Machine-learning estimates, not calculations

At the ML-predicted r2SCAN+rVV10 level, a film of B2 ErMg (100) on cubic SrPd2 (110) shows a work of separation of 3.04 J/m².